Estimates for ideal, clean interfaces

formula & theory & remark & ideal work of separation [J m-2] \\
\hline
cubic RuSi(100) with a hexagonal NbB2(10-11) overlayer & surrogate r2SCAN+rVV10 & this method failed a lab check: work of separation & 3.42 \\
polar orthorhombic hafnia-structured HfO2(210)/Al3Sc(111) interface & surrogate r2SCAN+rVV10 & this method failed a lab check: a work of adhesion's change between two substrates & 1.43 \\
hexagonal NiSb(10-10) with a body-centered cubic W(100) overlayer & surrogate r2SCAN+rVV10 & - & 3.32 \\
Pnna SnWO4(010) on P42/nmc HfO2(100) & surrogate r2SCAN+rVV10 & - & 0.83 \\
Fm-3m Pt(111) on P-3m1 BaMg2Bi2(10-11) & surrogate r2SCAN+rVV10 & this method failed a lab check: work of separation & 1.87 \\
orthorhombic RuB2(001) with a β-Ta2N(10-10) overlayer & surrogate r2SCAN+rVV10 & - & 4.23 \\
cubic CdTe(111)B with a cubic Pd13Te3(111) overlayer & surrogate r2SCAN+rVV10 & this method failed a lab check: work of separation & 1.78 \\
P63/mmc Sm(0001) on R-3m CuInO2(01-12) & surrogate r2SCAN+rVV10 & this method failed a lab check: work of separation & 3.03 \\
chalcopyrite CuInTe2(001) with a MgCu2-type YPt2(100) overlayer & surrogate r2SCAN+rVV10 & this method failed a lab check: work of separation & 2.34 \\
B2 TlCl(100) with a cubic YN(100) overlayer & surrogate r2SCAN+rVV10 & - & 0.35 \\
orthorhombic Ca2Ge(001) with a tetragonal Pr2O2Te(101) overlayer & surrogate r2SCAN+rVV10 & - & 0.91 \\
Ia-3 Ho2O3(100) on Fm-3m BaS(100) & surrogate r2SCAN+rVV10 & - & 0.8 \\
cubic LuMg(100) with a cubic MgPd(100) overlayer & surrogate r2SCAN+rVV10 & - & 3.69 \\
orthorhombic HfSi(210) with a 3C-Ag(111) overlayer & surrogate r2SCAN+rVV10 & - & 2.16 \\
B1 LiF(100) with a monoclinic Pb2O3(10-1) overlayer & surrogate r2SCAN+rVV10 & - & 0.47 \\
trigonal Ti6O(0001) with a cubic TiW(111) [bcc (111)] overlayer & surrogate r2SCAN+rVV10 & - & 4.7 \\
P41212 Ti5Si4(001) on F-43m BeS(100) & surrogate r2SCAN+rVV10 & this method failed a lab check: work of separation & 2.23 \\
P21/m Pt6Si5(001) on Fm-3m Pb(100) & surrogate r2SCAN+rVV10 & - & 1.83 \\
rhombohedral KDyS2(10-14) with a cubic CoSi(110) overlayer & surrogate r2SCAN+rVV10 & this method failed a lab check: work of separation & 0.86 \\
orthorhombic PtF4(100) with a cubic KZnF3(100) overlayer & surrogate r2SCAN+rVV10 & - & 0.52 \\
cubic InAs(100) with a full-Heusler Co2FeAl(100) overlayer & surrogate r2SCAN+rVV10 & this method failed a lab check: work of separation & 2.95 \\
cubic SnTe(100) with an orthorhombic In4Te3(010) overlayer & surrogate r2SCAN+rVV10 & - & 0.27 \\
wurtzite-stannite Cu2HgSiS4(110) with an orthorhombic NiGe(001) overlayer & surrogate r2SCAN+rVV10 & this method failed a lab check: work of separation & 0.88 \\
NaCl-type NaI(110) with a cubic BaSe(100) overlayer & surrogate r2SCAN+rVV10 & - & 0.31 \\
Ta-terminated Ta2B(001)/Zn(0001) interface & surrogate r2SCAN+rVV10 & this method has passed no lab check, and failed one on pairs that react & 3.12 \\
P63/mmc InSe(0001) on R-3m KNdTe2(10-11) & surrogate r2SCAN+rVV10 & - & 0.18 \\
A-Nd2O3(01-11) with a rhombohedral NaYS2(10-11) overlayer & surrogate r2SCAN+rVV10 & - & 1.08 \\
trigonal TiTe2(0001) with a B2 PrHg(110) overlayer & surrogate r2SCAN+rVV10 & - & 1.29 \\
orthorhombic MoGe2(001) with an orthorhombic Ir2Si(001) overlayer & surrogate r2SCAN+rVV10 & - & 3.55 \\
cubic Si(111) with a hexagonal Ru7B3(0001) overlayer & surrogate r2SCAN+rVV10 & this method failed a lab check: work of separation & 4.61 \\
cubic SrZrO3(100) with a rhombohedral NaInSe2(10-14) overlayer & surrogate r2SCAN+rVV10 & - & 1.2 \\
cubic RuAl(111) with a cubic Cu3Au(100) overlayer & surrogate r2SCAN+rVV10 & - & 4.1 \\